# Surrogate-model predictions for known or invented materials (not calculations)

Task: estimate the ML-PBEsol result for trigonal Ca$_7$LaN$_3$ (calcium lanthanum nitride) [#156].
Answer: predicted electronic band gap 0.00 eV

Task: estimate the ML-HSE06 with spin–orbit coupling result for In$_{0.0625}$Ga$_{0.9375}$Sb/InAs$_{0.125}$P$_{0.875}$ on a (001) InP substrate (remark: this method failed a lab check).
Answer: VBO (In$_{0.0625}$Ga$_{0.9375}$Sb − InAs$_{0.125}$P$_{0.875}$) 1.23 eV